To the reader: each result here is what a machine-learned model estimates the named functional would give, not a calculation or measurement. Some random noise has been added.

Density functional theory with ML-predicted r²SCAN puts the interface segregation energy (referenced to the dopant inside the semiconductor, negative if the best interface site attracts it) for Ni at an interstitial site at the PtGe2 (CaCl2 type)/Si (001) interface (remark: an idealized interface) at about -1.32 eV.
For a system consisting of an interface between ZrPt3 (relaxed from COD 1522858) and Ge (110) containing a substitutional P atom (remark: an idealized interface), the ML-predicted r²SCAN minimum segregation energy (interface minus semiconductor interior, at the most favourable site) is -1.4 eV.
ML-predicted r²SCAN | substitutional N on the Ge site at the interface between Ni2Ga3 and Ge (001) (remark: an idealized interface) | segregation energy (negative when the best interface site is more stable than a site inside the semiconductor) | about -1.52 eV
The ML-predicted r²SCAN functional places the energy of segregation (dopant at the optimal interface site minus dopant in the semiconductor) for the CoSi2 (fluorite type)/Ge (111) interface with a single Sc interstitial (remark: an idealized interface) at about -2.3 eV.
For interstitial Ta at the boundary between Si (111) and a film of VIr3 (relaxed from COD 1538096) (remark: an idealized interface), ML-predicted r²SCAN gives the segregation energy (energy change on moving the dopant from inside the semiconductor to its most stable interface site) as about -2.40 eV.
Density functional theory with ML-predicted r²SCAN puts the dopant segregation energy for substitutional Mg sitting between the Hf5Si3 film and the Ge (111) surface (remark: an idealized interface) at -2.40 eV.
The short answer is that the ML-predicted r²SCAN bulk-to-interface transfer energy (dopant energy at the best interface site minus that in the semiconductor) for the Cl interstitial at the plane of contact between Sb and Ge (110) (remark: an idealized interface) is about -3.7 eV.
Property: dopant segregation energy; system: the a-Nb0.9Ti0.1O2.45/SiGe (001) heterointerface hosting one Al atom in place of a host Si atom (remark: an idealized interface; a learned potential made the glass); ML-predicted r²SCAN value: about -1.59 eV.
Property: energy of segregation (dopant at the optimal interface site minus dopant in the semiconductor); system: an extra Mn atom between lattice sites at the Si (001) face beneath a layer of ScGe (CrB type) (remark: an idealized interface); ML-predicted r²SCAN value: -2.3 eV.
For the segregation energy (best interface site versus semiconductor bulk, negative values favour pile-up) for a single Al atom replacing Si at an interface site in the Pt2Si (ThH2 type)/Si (111) stack (remark: an idealized interface), the ML-predicted r²SCAN value is -0.9 eV.
At the ML-predicted r²SCAN level, the dopant segregation energy (positive if the dopant prefers the semiconductor interior to every interface site) for B at an interstitial site at the interface that Si (111) forms with WB2 (relaxed from COD 1510852) (remark: an idealized interface) is -4.09 eV.
For a system consisting of the Sr5Ge3/Ge (110) heterointerface hosting the Ni interstitial (remark: an idealized interface), the ML-predicted r²SCAN interface segregation energy is -1.30 eV.
